C15H8N2OSe in P21, monoclinic / ML-r2SCAN+rVV10 / mh* (DOS) 6.5 m_0
Ca3Ga3SbV2O14 in P321 / ML-r2SCANh / atomic volume 12.9 Å³ per atom
SrNd5Ga5Rh in P-6m2, hexagonal / ML-r2SCAN / reflectance at 550 nm 54.1 %
In6PtAs2Se3 in C2/m, monoclinic / ML-r2SCAN / cohesive energy per atom 3.29 eV per atom